Estimates from a network trained on simulations for known or invented materials (not first-principles results).

[ML-r2SCAN+rVV10] monolayer antimonene on PtTe: unrelaxed work of separation = 0.39 J/m²
[ML-r2SCAN+rVV10] monolayer SnS on Zn(10-10): unrelaxed work of separation = 0.52 J/m²
[ML-r2SCAN+rVV10] 1L GaTe in contact with Rh (100): unrelaxed work of separation = 1.64 J/m²
[ML-r2SCAN+rVV10] 1L ZrS2 in contact with NiAl (110): unrelaxed work of separation = 0.89 J/m²
[ML-r2SCAN+rVV10] 1L WS2 in contact with CoSi2 (110): unrelaxed work of separation = 0.45 J/m²
[ML-r2SCAN+rVV10] 1L phosphorene in contact with Ru (0001): unrelaxed work of separation = 3.80 J/m²
[ML-r2SCAN+rVV10] monolayer SnSe on Cd(10-10): unrelaxed work of separation = 0.56 J/m²
[ML-r2SCAN+rVV10] 1L SnS2 in contact with Pt (110): unrelaxed work of separation = 2.15 J/m²
[ML-r2SCAN+rVV10] 1L GaSe in contact with Au (111): unrelaxed work of separation = 0.50 J/m²
[ML-r2SCAN+rVV10] 1L GaS in contact with Rh (110): unrelaxed work of separation = 1.44 J/m²
[ML-r2SCAN+rVV10] monolayer phosphorene on 1T-TaSe2: unrelaxed work of separation = 0.30 J/m²
[ML-r2SCAN+rVV10] 1L TiS3 in contact with Pt (111): unrelaxed work of separation = 1.56 J/m²
[ML-r2SCAN+rVV10] monolayer TiS3 on NbS2: unrelaxed work of separation = 0.31 J/m²
[ML-r2SCAN+rVV10] 1L WSi2N4 in contact with Sb (0001): unrelaxed work of separation = 0.25 J/m²
[ML-r2SCAN+rVV10] 1L ZrNCl in contact with AuIn2 (111): unrelaxed work of separation = 0.29 J/m²
[ML-r2SCAN+rVV10] 1L BiOI in contact with Ti3C2Cl2: unrelaxed work of separation = 0.22 J/m²
[ML-r2SCAN+rVV10] 1L TiS3 in contact with Re (0001): unrelaxed work of separation = 3.77 J/m²
[ML-r2SCAN+rVV10] 1L PdSe2 in contact with Ru (10-10): unrelaxed work of separation = 4.60 J/m²
[ML-r2SCAN+rVV10] monolayer SnS2 on RhTe2: unrelaxed work of separation = 0.26 J/m²
[ML-r2SCAN+rVV10] monolayer WS2 on graphite: unrelaxed work of separation = 0.34 J/m²
[ML-r2SCAN+rVV10] 1L Bi2Se3 in contact with Co (0001): unrelaxed work of separation = 1.94 J/m²
[ML-r2SCAN+rVV10] 1L GeS in contact with Al (100): unrelaxed work of separation = 0.58 J/m²
[ML-r2SCAN+rVV10] 1L α-In2Se3 (tetrahedral In down) in contact with Co (0001): unrelaxed work of separation = 2.00 J/m²
[ML-r2SCAN+rVV10] monolayer MoSe2 on VSe2: unrelaxed work of separation = 0.32 J/m²